# Predictions of a model fitted to DFT for real and hypothetical materials

With ML-DFT (r2SCAN), we obtain for Hf3MoPt2 in Cmmm a ρλ along the worst axis of 16 ×10⁻¹⁶ Ω m².

With ML-DFT (r2SCAN), we obtain for B$_{5}$Si$_{3}$N in P6$_{3}$/mcm, #193 a ρλ along the worst axis of 48 ×10⁻¹⁶ Ω m².

Calculations on ordered Zr$_{6}$Si$_{3}$Te$_{1.5}$Se$_{0.5}$ in R-3m, #166 with ML-DFT (r2SCAN) yield a ρλ along the worst axis of 73 ×10⁻¹⁶ Ω m².

With ML-DFT (r2SCAN), we obtain for Fe$_{10}$C$_{9}$ in C2/c, #15 a ρλ along the worst axis of 48 ×10⁻¹⁶ Ω m².

Calculations on Ge$_{4}$Rh in I4/m, #87 with ML-DFT (r2SCAN) yield a ρλ along the worst axis of 19 ×10⁻¹⁶ Ω m².

Calculations on Zr2AgAu4Zn3 in P-4m2 with ML-DFT (r2SCAN) yield a ρλ along the worst axis of 23 ×10⁻¹⁶ Ω m².

With ML-DFT (r2SCAN), we obtain for Pd5Zn4Al in P4/mmm a ρλ along the worst axis of 13 ×10⁻¹⁶ Ω m².

Calculations on Sr$_{2}$Ni$_{3}$ZnGa$_{4}$ in P-4m2, #115 with ML-DFT (r2SCAN) yield a ρλ along the worst axis of 24 ×10⁻¹⁶ Ω m².

With ML-DFT (r2SCAN), we obtain for Zr$_{6}$Ta$_{2}$TiB$_{3}$Pb$_{2}$N$_{4}$ in P-6m2, #187 a ρλ along the worst axis of 56 ×10⁻¹⁶ Ω m².

With ML-DFT (r2SCAN), we obtain for Sr$_{3}$Ag$_{9}$Zn$_{2}$ in Immm, #71 a ρλ along the worst axis of 22 ×10⁻¹⁶ Ω m².

Calculations on CaAg$_{4}$InGa$_{2}$ in R-3m, #166 with ML-DFT (r2SCAN) yield a ρλ along the worst axis of 19 ×10⁻¹⁶ Ω m².

Calculations on Ba$_{2}$ZnSi$_{2}$ in C2/m, #12 with ML-DFT (r2SCAN) yield a ρλ along the worst axis of 122 ×10⁻¹⁶ Ω m².

With ML-DFT (r2SCAN), we obtain for SmRh$_{2}$Ge$_{2}$ in I4/mmm, #139 a ρλ along the worst axis of 20 ×10⁻¹⁶ Ω m².

With ML-DFT (r2SCAN), we obtain for FeAs in P6$_{3}$/mmc, #194 a ρλ along the worst axis of 31 ×10⁻¹⁶ Ω m².

With ML-DFT (r2SCAN), we obtain for Sc$_{11}$Nb$_{2}$Ge$_{2}$Te$_{6}$N$_{3}$ in Pmm2, #25 a ρλ along the worst axis of 160 ×10⁻¹⁶ Ω m².

With ML-DFT (r2SCAN), we obtain for Zn$_{12}$In$_{4}$Cu$_{4}$Pd$_{15}$Rh$_{5}$ in P4/mmm, #123 a ρλ along the worst axis of 19 ×10⁻¹⁶ Ω m².

With ML-DFT (r2SCAN), we obtain for Hf$_{3}$CuIr$_{6}$Pt$_{2}$ in P-3c1, #165 a ρλ along the worst axis of 21 ×10⁻¹⁶ Ω m².

Calculations on La$_{2}$Bi$_{4}$CuGe$_{3}$ in P-4m2, #115 with ML-DFT (r2SCAN) yield a ρλ along the worst axis of 80 ×10⁻¹⁶ Ω m².

With ML-DFT (r2SCAN), we obtain for Zn$_{4}$Ga$_{3}$Si$_{2}$ in P-1, #2 a ρλ along the worst axis of 16 ×10⁻¹⁶ Ω m².

With ML-DFT (r2SCAN), we obtain for HfTiSbAs in P63mc a ρλ along the worst axis of 47 ×10⁻¹⁶ Ω m².

Calculations on Ta$_{2}$Nb$_{2}$Pd in Fmmm, #69 with ML-DFT (r2SCAN) yield a ρλ along the worst axis of 11 ×10⁻¹⁶ Ω m².

With ML-DFT (r2SCAN), we obtain for Ti$_{3}$Zn$_{6}$Ga$_{3}$Cu$_{6}$Pd$_{4}$Au$_{2}$ in Imm2, #44 a ρλ along the worst axis of 48 ×10⁻¹⁶ Ω m².

With ML-DFT (r2SCAN), we obtain for Ca$_{2}$IrAl$_{3}$ in R-3m, #166 a ρλ along the worst axis of 16 ×10⁻¹⁶ Ω m².

Calculations on TmNi2Ga5 intermetallic in I4/mmm with ML-DFT (r2SCAN) yield a ρλ along the worst axis of 20 ×10⁻¹⁶ Ω m².